formula  symmetry  system  functional  remark  result
(110) LiIn₃P₂S₂ surface  P-4m2  -  ML-r2SCAN  -  ionization energy 5.7 eV
β-Al₀.₇₅In₀.₅Ga₀.₇₅O₃/β-In₀.₂₅Al₀.₇₅GaO₃ heterostructure on β-Ga₂O₃(010)  -  -  an ML model of a dielectric-dependent hybrid+SOC  this method failed a lab check  electron barrier from the first layer into the second 0.6 eV
Nb  Im-3m  dilute Fe solute  ML-r2SCAN  -  heat of solution from its element 0.4 eV
(001) CrCoB surface  Pnma  -  ML-r2SCAN  -  work function 4.3 eV
GeHfO₄  Cmcm  neutral oxygen-site vacancy (V_O), O-rich limit  ML-HSE06  -  formation energy 3.5 eV
Rb₄Ga₂GeSe₇  C2  -  ML-r2SCAN and r2SCAN+rVV10  -  electronic permittivity 4.3
(102) Rb₅Ge₃ surface  C2  -  ML-r2SCAN  -  surface energy 0.1 J/m2
(101) Sc₅MgS₄ surface  C2/m  -  ML-RPBE  -  adsorption energy of N by RPBE -2.7 eV